Surrogate-model predictions

Formula  System  Theory  Binding energy (positive if they attract) (Sn_Hf(0) + Co_i(+1) → Sn_Hf–Co_i(+1)) [eV]
baddeleyite-type HfO2  substitutional Sn on the Hf sublattice next to a Co atom at an interstitial site  ML-estimated HSE06  0.14